# Learned estimates of DFT results for materials that may not exist (not first-principles results)

When HfMgSeS₂ in Imm2, no. 44 (carriers: electrons) is calculated with ML-HSE06 with spin-orbit coupling where it matters, over all directions, the mean electron effective mass is 0.52 electron masses.

We ran ML-DFT (PBEsol) on intermetallic Pd₄CdGa₃Bi in I-4m2, no. 119 and found that its predicted band gap is 0.00 eV.

When DySbO₄ in P2₁/c, no. 14 (at 300 K) is calculated with ML-r2SCAN meta-GGA, the isotopically pure lattice thermal conductivity is 5.1 W/(m K).

When CaGe₃Se₄ in Pm-3m, no. 221 is calculated with ML-r2SCAN+rVV10, the shear modulus is 40.7 GPa.

When an intermetallic Ca₂LaCo₆Sn₉(131) slab in Fmmm, no. 69 is calculated with ML-r2SCAN meta-GGA, the surface energy is 0.91 J/m².

When ordered Ba₀.₈Sr₀.₂S in R-3m, no. 166 is calculated with ML-HSE06 hybrid DFT, the predicted band gap is 3.09 eV.

When Ho on the Zn site (Ho_Zn) in nickel cadmium zinc selenide NiCd₂ZnSe₄ in I-4, no. 82 is calculated with ML-HSE06 hybrid DFT (remark: further charges may be stable; 4f levels left out), the transition level above valence band (+1/0) is 1.42 eV.

We ran ML-r2SCAN meta-GGA on melt-quenched amorphous Si₂₃.₁Ca₁₃.₅Al₃.₂O₅₁.₈N₈.₄ (remark: a learned potential made the glass) and found that its static dielectric constant is 8.2.

We ran ML-HSE06 hybrid DFT on the cesium silver lead bromide Cs₃AgPb₂Br₉ in P-3m1, no. 164 and found that its predicted band gap is 0.00 eV.

We ran ML-r2SCAN meta-GGA on the (111) surface of NiCo3 in Pm-3m and found that its work function is 5.02 eV.

We ran ML-r2SCAN meta-GGA on melt-quenched amorphous Ge₂₇.₁Al₃.₄Ti₃.₄O₆₆.₁ (remark: a learned potential made the glass) and found that its static dielectric constant is 6.46.

When Ge₃SeS₂ in P3m1, no. 156 is calculated with ML-r2SCAN and r2SCAN+rVV10, the electronic permittivity is 18.5.

When Ta alloyed with W (T = 800 K) is calculated with ML-r2SCAN meta-GGA, the free energy of segregation to grain boundaries is -0.12 eV.

When intermetallic BaPd₃AuMg in Pmma, no. 51 is calculated with ML-r2SCAN meta-GGA, the predicted band gap is 0.00 eV.

We ran ML-HSE06 + SOC on GaAs0.5P0.5/In0.125Al0.3125Ga0.5625As0.8125P0.1875 on Al0.0625Ga0.9375As0.4375P0.5625(001) (remark: this method failed a lab check) and found that its electron barrier from the first layer into the second is -0.14 eV.

We ran ML-r2SCAN meta-GGA on the cobalt magnesium silicide CoMg₂Si₂ in I4/mmm, no. 139 and found that its mean linear thermal expansion at 300 K is 13.2 ppm/K.

We ran ML-r2SCAN meta-GGA on Mn4Fe3Al in P4/mmm and found that its bulk modulus is 112 GPa.

We ran ML-r2SCAN meta-GGA on intermetallic Sc₃RuPt₂Sn₃ in Amm2, no. 38 and found that its plasma frequency is 3.22 eV.

When an Y antisite on the F site (Y_F) in yttrium platinum fluoride YPtF₇ in P2₁, no. 4 is calculated with ML-r2SCAN with HSE06 band edges (remark: further charges may be stable), the transition level above valence band (+1/0) is 2.32 eV.

We ran ML-r2SCAN+rVV10 on P-6m2 MoP(0001) on I-42m Cu2CdSnTe4(001) (remark: this method failed a lab check) and found that its work of separation is 2.64 J/m².

When the (001) surface of Fe3GaO6 in Cm is calculated with ML-r2SCAN+U, the surface energy is 1.01 J/m².

We ran ML-r2SCANh on the magnesium zinc beryllium oxide MgZnBeO₃ in P3₁12, no. 151 (remark: without LO-TO splitting) and found that its highest zone-center phonon frequency is 814 cm⁻¹.

We ran ML-HSE06 hybrid DFT on the zinc titanium nitride ZnTi₁₅N₁₆ in Im-3m, no. 229 and found that its predicted band gap is 0.00 eV.

When Te on the Si site (Te_Si) in SiBi₃IrS₆ in F222, no. 22 (in the growth that favours it most) is calculated with ML-r2SCAN+rVV10 with HSE06 band edges (remark: further charges may be stable), the formation energy with Fermi level in mid gap is 1.84 eV.